Estimates, from a fitted model

Columns: ML-estimated enthalpy of formation from the elements [eV atom⁻¹]; ML-estimated Debye temperature θ_D [K]; ML-estimated compression modulus [GPa]; ML-estimated volume per atom [Å³/atom]
Ag$_{0.9}$Sb$_{0.1}$: -0.01 193 89 17.86
LiIO2F2: -1.52 256 26.4 13.74
MoSr$_2$F$_8$: -3.51 312 51 15.23
Y$_4$Ge$_3$: -0.97 313 76 24.3
In$_9$Tl$_3$Hf$_6$Pr: -0.30 231 87 22.8
V$_6$MnN$_9$: -0.88 606 209 10.34
Ni$_3$Se: -0.20 306 143 12.64
strontium nitride: -0.70 292 61 22.8
monoclinic MoAg$_2$O$_3$ (P2$_1$/c): -1.18 255 99 13.41
K$_2$Li$_2$SO$_5$: -2.20 402 40.6 13.53
Au$_4$K$_3$Cl$_{15}$: -0.92 130 15.1 27.3
NiCa$_2$Si$_2$O$_7$: -3.01 506 105 12.57
Si$_4$Te$_5$: -0.13 169 19.8 30.1
SbTe: -0.12 172 38.0 31.7
orthorhombic TaNaO$_2$F$_2$ (Cmcm): -3.13 334 72 13.35
Pd$_2$Bi: -0.30 175 119 18.03
ErAgO$_2$: -2.52 271 122 15.92
selenium disulfide: 0.00 164 10.8 25.9
PrYb$_3$B$_3$I$_3$O$_{18}$: -2.40 355 90 13.08
Zr$_{0.04}$Ta$_{0.96}$C$_{0.996}$: -0.75 596 341 11.07
Zn3Al2F12: -3.21 456 80 11.22
Zr$_5$Fe: -0.11 273 101 21.0
ErSeBr: -2.13 172 26.2 29.9
SrH$_2$O$_2$: -2.01 337 31.8 11.96